Neural-network predictions for possibly hypothetical materials (not first-principles results)

[ML-r2SCAN with HSE06 band edges] Al2 Ca3 P4 [C2/c], Si(Al) center, in the growth that favours it most (remark: further charges may be stable): E_form (EF at midgap) = 0.57 eV
[ML-r2SCAN] Y4GaAg2Sb [P1]: predicted E_gap = 0.00 eV